Properties predicted by machine learning (not calculations):

ML-DFT (r2SCAN) gives LiV$_3$Cu$_3$ (space group Cmmm) a G of 47 GPa.
ML-r2SCAN+rVV10 gives W(110)/TaSi$_2$(0001) (remark: this method failed a lab check) a work of separation (WoS) of 5.4 J/m2.
ML-r2SCAN+U gives GaFe$_2$Bi$_3$Sb$_4$O$_{19}$ (space group I-4m2) an effective mass of electrons of 7 m_0.
ML-r2SCAN+rVV10 gives glassy Hf$_{0.76}$Sc$_{0.24}$O$_{1.88}$ (remark: a learned potential made the glass) a formation energy of -3.8 eV per atom.
ML-hybrid DFT (HSE06) predicts that YAg(SO4)2 (space group Pbcn) has an electronic contribution to the dielectric constant of 2.7.
ML-r2SCAN+rVV10 gives orthorhombic Rh$_2$O$_3$(100) grown on monoclinic As$_2$Te$_3$(100) (remark: this method failed a lab check) a work of interfacial separation of 1.4 J/m2.
ML-DFT (r2SCAN) predicts that NbPtGa(121) (space group Imma) has a vacuum work function of 4.5 eV.
ML-r2SCAN+rVV10 gives Fm-3m LaSe(100) on P42/mnm CrO2(110) (remark: this method failed a lab check) a work of interfacial separation of 3.6 J/m2.
ML-DFT (r2SCAN) predicts that the (110) surface of C5H10F2N2 (space group C2/c) (from the bulk band edges) has an ionization potential of 6.3 eV.
ML-DFT (r2SCAN) gives KSr(BH$_4$)$_3$ (space group Pna2$_1$) a static dielectric constant ε$_0$ of 6.0.
ML-r2SCAN+rVV10 predicts that monoclinic MoO$_2$(010) grown on cubic Fe(110) (remark: this method failed a lab check) has a work of interfacial separation of 3.0 J/m2.
ML-DFT (r2SCAN) predicts that Bi$_{23}$AlGe$_2$O$_{40}$ (space group P1) has a formation energy of -1.4 eV per atom.
ML-DFT (r2SCAN) predicts that oxygen in aluminum at 700 K has an intergranular segregation free energy of -0.3 eV.
ML-hybrid DFT (HSE06) predicts that Sc$_4$Fe$_3$Sn$_2$Sb$_3$O$_{17}$ (space group P1) has a static dielectric constant ε$_0$ of 19.
ML-DFT (r2SCAN) predicts that the a-HfO$_2$/SnTa interface, interfacial oxygen 2 nm⁻² (remark: a learned potential made the glass; this method failed a lab check) has a WF_eff of 4.4 eV.
ML-r2SCAN+rVV10 with HSE06 band edges gives the cubic LuRh$_2$(110)/scheelite CaWO$_4$(001) interface (remark: this method failed a lab check) an electron barrier height of 1.0 eV.
ML-DFT (r2SCAN) gives TiNi2Ga on CdSe(10-10) an interface energy per unit area of 0.4 J/m2.
ML-DFT (r2SCAN) gives CaTaAl$_5$Ge$_4$ (space group P2/m) a plasma frequency ω$_p$ of 3.2 eV.
ML-G0W0 with spin-orbit coupling predicts that Bi6O8S (space group R-3) has an estimated energy gap of 3.0 eV.
ML-DFT (r2SCAN) gives PdAsTe (space group P213) an estimated energy gap of 0.0 eV.
ML-DFT (r2SCAN) predicts that amorphous Al63Y28Si9 oxide (remark: a learned potential made the glass) has a formation energy of -3.3 eV per atom.
ML-DFT (r2SCAN) predicts that YbTiAu$_6$ (space group Pmm2) has a G of 34 GPa.
ML-DFT (r2SCAN) gives Mg15In48CrN16 (space group Fmm2) a G of 29 GPa.
ML-DFT (r2SCAN) gives PbSn$_9$O$_{20}$(10-1) (space group C2/m) an ionization potential of 7.6 eV.
ML-DFT (r2SCAN) predicts that the (112) surface of GeO$_2$ (germania) (space group P4$_2$/nmc) has an ionization potential of 8.3 eV.
ML-r2SCAN with HSE06 band edges gives O-site N in YTaO$_4$ (yttrium tantalate) (space group C2/c) (remark: further charges may be stable) a (+1/0) donor level above the valence band of 1.8 eV.
ML-DFT (r2SCAN) predicts that a-Ni$_7$Si$_{24}$Ti$_{19}$Zr$_{50}$ (remark: a learned potential made the glass; the modulus is about 15% above a fully relaxed glass's) has a modulus of elasticity of 113 GPa.
ML-r2SCAN+D4 gives the (10-12) surface of Zr2GeTe2 (space group P63/mmc) a surface energy σ of 0.7 J/m2.
ML-DFT (r2SCAN) gives Li2AgNbTi4O12 (space group P21) an estimated energy gap of 2.4 eV.
ML-r2SCAN with HSE06 band edges gives N on O's site in SrSn(PO4)2 (space group C2/c) (in the growth that favours it most) (remark: further charges may be stable) a formation energy (E$_F$ = E$_g$/2) of 2.5 eV.
ML-r2SCAN+rVV10 with HSE06 band edges gives the tetragonal Hf$_3$Ge(110)/tetragonal Tb$_2$O$_2$Te(101) interface (remark: this method failed a lab check; 4f levels left out) an electron barrier height of 0.2 eV.
ML-hybrid DFT (HSE06) predicts that O vacancy in BaBiO2Br (space group Cmcm) (remark: further charges may be stable) has a (0/-1) acceptor level above the valence band of 3.8 eV.